Properties predicted by machine learning for known or invented materials:

## BaSnO3/SrTi0.25Zr0.75O3 heterojunction (substrate: LaSc0.5In0.5O3(001))
an ML model of a dielectric-dependent hybrid with spin–orbit coupling results
remark: this method failed a lab check
ΔEv (BaSnO3 relative to SrZr0.75Ti0.25O3): -0.30 eV

## Ca6SeTe5 (space group C2/m)
ML-r²SCAN+rVV10 results
predicted VBM–CBM gap: 1.95 eV

## cubic Xe(110) grown on cubic Ge(111)
ML-r²SCAN+rVV10 with HSE06 band edges results
ΔEv (Xe relative to Ge): -3.60 eV

## RhGa on AlN(000-1)
ML-r²SCAN results
interfacial energy γ: 2.19 J/m^2